These calculated values have been blurred a little, so none is exact

Compound  Case  Method  Result
sapphire (Al2O3)  nearest-neighbour pair of Mg at a site normally held by Al and the Zn-on-Al substitution  approximate HSE06  complex binding energy for total charge -1 0.4 eV
wurtzite GaN  nearest-neighbor pair of an extra, interstitial Be atom and Sc replacing a Ga atom  approximate HSE06  binding energy for E_F pinned at the valence band's top 0.58 eV
monoclinic HfO2  1NN complex of Al at a site normally held by Hf with the Ti_Hf substitutional defect  approximate HSE06  binding energy for E_F pinned at mid-gap 0.4 eV
4H-SiC  one As atom in place of a host Si atom and the O_i defect on neighbouring sites  approximate HSE06  binding energy with the Fermi level at mid-gap 0.13 eV
α-quartz SiO2  N at a site normally held by O next to a single Na interstitial  approximate HSE06  binding energy of the 0 complex 0.85 eV